Estimated by a model fitted to DFT

Compound; Theory; Work of separation [J m-2]
Pnma Ni2Ge(100) on P-6m2 WN(10-12); ML-predicted r2SCAN+rVV10; 3.9